{"formula": "NiTi7V7O24(PO4)", "sg": "#1", "xc": "ML-hybrid DFT (HSE06)", "ε∞": 4.87}
{"formula": "amorphous C88Y12 oxide", "xc": "ML-r2SCAN with HSE06's shift", "remark": "a learned potential made the glass; this method failed a lab check", "estimated Tauc gap energy ET [eV]": 6.12}